Machine-learning estimates, not calculations

## cubic boron arsenide, chlorine-iron pair (Cl(i)–Fe(i))
ML-HSE06 results
remark: shallow levels aren't counted
ε(+2/+1) − Ev: 0.16 eV

## MgO (Fm-3m), Al on Mg's site next to As on Mg's site
ML-predicted HSE06 results
remark: shallow levels aren't counted
ε(+3/+2) − Ev: 2.11 eV

## wurtzite ZnO (P63mc), Na on Zn's site next to interstitial Mn
ML-HSE06 results
E_bind (Na(Zn)^-1 + Mn(i)^+2 ⇌ (Na(Zn)–Mn(i))^+1, energy released on pairing): 1.45 eV

## α-quartz silica (P3221, #154), phosphorus-lithium pair (P(Si)–Li(i))
ML-predicted HSE06 results
E_bind (P(Si)^-1 + Li(i)^-1 ⇌ (P(Si)–Li(i))^-2, energy released on pairing): 0.44 eV

## zinc blende ZnSe, interstitial chromium (Cr(i)) diffusion, charge state +1
estimated HSE06 results
migration barrier: 0.46 eV

## disilicon dinitride oxide (Cmc21, #36), carbon-hafnium pair (C(N)–Hf(Si))
surrogate HSE06 results
E_bind (C(N)^+1 + Hf(Si)^0 + h⁺ ⇌ (C(N)–Hf(Si))^+2, energy released on pairing): -0.03 eV

## IGZO (P2/m, #10), fluorine-tungsten pair (F(O)–W(In)), alloy with ordered site occupancy
ML-predicted HSE06 results
remark: shallow levels aren't counted
ε(+4/+3) − Ev: 1.73 eV

## 2H-molybdenum disulfide, chlorine-nickel pair (Cl(S)–Ni(Mo))
ML-HSE06 results
E_bind (Cl(S)^0 + Ni(Mo)^-2 ⇌ (Cl(S)–Ni(Mo))^-2, energy released on pairing): 1.31 eV

## HfO2 (Pca21), Re migration by the interstitial mechanism, polar orthorhombic, charge +2
ML-predicted r²SCAN results
migration barrier: 2.91 eV

## diamond cubic silicon (Fd-3m, #227), silver-tin pair (Ag(Si)–Sn(Si))
ML-predicted HSE06 results
remark: shallow levels aren't counted
ε(+1/0) − Ev: 0.2 eV

## diamond (carbon), niobium-selenium pair (Nb(C)–Se(C))
ML-estimated HSE06 results
E_bind (Fermi level at the conduction band minimum, energy released on pairing): 2.26 eV

## rutile germanium dioxide, chromium-chromium pair (Cr(i)–Cr(i))
ML-predicted HSE06 results
E_bind (Fermi level at the valence band maximum, energy released on pairing): -1.98 eV

## cubic calcium fluoride, hafnium-hafnium pair (Hf(Ca)–Hf(Ca))
ML-estimated HSE06 results
E_bind (Fermi level in the middle of the gap, energy released on pairing): -1.16 eV

## bixbyite In2O3 (Ia-3), Ni on In's site next to interstitial F
surrogate HSE06 results
E_bind (neutral defects, energy released on pairing): 0.65 eV

## bixbyite scandium oxide, silver-tellurium pair (Ag(Sc)–Te(O))
surrogate HSE06 results
E_bind (Ag(Sc)^0 + Te(O)^+4 ⇌ (Ag(Sc)–Te(O))^+4, energy released on pairing): 2.25 eV

## HfSiO4 (I41/amd), Bi migration by the interstitial mechanism, zircon-type, charge +1
ML-predicted r²SCAN results
migration barrier: 0.36 eV

## zinc-blende GaP (F-43m), Si on Ga's site next to interstitial vanadium (V, which isn't a vacancy)
surrogate HSE06 results
E_bind (Si(Ga)^+1 + vanadium(i)^0 ⇌ (Si(Ga)–vanadium(i))^+1, energy released on pairing): 0.22 eV

## α-alumina (R-3c, #167), gallium-nitrogen pair (Ga(Al)–N(O))
surrogate HSE06 results
E_bind (neutral defects, energy released on pairing): 0.15 eV

## cuprite cuprous oxide, interstitial tantalum (Ta(i)) diffusion, charge state +5
surrogate r²SCAN results
migration barrier: 1.29 eV

## monoclinic zirconia, aluminum-vacancy pair (Al(Zr)–Va(Zr))
ML-HSE06 results
E_bind (neutral defects, energy released on pairing): 1.09 eV

## ZrSiO4 (I41/amd), Cd on Zr's site next to Nb on Si's site
ML-predicted HSE06 results
E_bind (neutral defects, energy released on pairing): 4.44 eV

## w-aluminum nitride, pair made of substitutional zinc on the aluminum site and vanadium in an interstitial position
ML-predicted HSE06 results
remark: shallow levels aren't counted
ε(0/-1) − Ev: 4.81 eV

## anatase titanium dioxide, silicon-nickel pair (Si(O)–Ni(i))
ML-estimated HSE06 results
E_bind (Si(O)^+4 + Ni(i)^+1 ⇌ (Si(O)–Ni(i))^+5, energy released on pairing): -0.07 eV

## garnet YAG, interstitial antimony (Sb(i)) diffusion, charge state +1
surrogate r²SCAN results
migration barrier: 0.79 eV

## α-gallium nitride, iodine-vacancy pair (I(N)–Va(Ga))
ML-predicted HSE06 results
remark: shallow levels aren't counted
ε(0/-1) − Ev: 1.83 eV

## zinc blende cadmium telluride, vacancy-mediated oxygen diffusion on the tellurium sublattice, charge state 0
surrogate r²SCAN results
migration barrier: 1.68 eV

## fluorite-type cobalt disilicide, vacancy-mediated niobium diffusion on the silicon sublattice
surrogate r²SCAN results
migration barrier: 2.23 eV

## 4H-silicon carbide (P63mc, #186), phosphorus-selenium pair (P(Si)–Se(Si))
estimated HSE06 results
E_bind (Fermi level at the conduction band minimum, energy released on pairing): 0.5 eV

## zinc telluride (F-43m, #216), zirconium-carbon pair (Zr(Zn)–C(i))
ML-predicted HSE06 results
E_bind (Zr(Zn)^0 + C(i)^-1 ⇌ (Zr(Zn)–C(i))^-1, energy released on pairing): 1.1 eV

## HfZrO4 (Pc), La on Hf's site next to Ta on Zr's site, an ordered alloy
ML-predicted HSE06 results
E_bind (La(Hf)^-1 + Ta(Zr)^0 ⇌ (La(Hf)–Ta(Zr))^-1, energy released on pairing): 0.15 eV

## zinc blende ZnS, fluorine-rhenium pair (F(S)–Re(Zn))
estimated HSE06 results
E_bind (F(S)^+1 + Re(Zn)^+1 ⇌ (F(S)–Re(Zn))^+2, energy released on pairing): -0.18 eV

## rhombohedral lithium tantalate, interstitial antimony (Sb(i)) diffusion, charge state +5
ML-r²SCAN results
migration barrier: 3.53 eV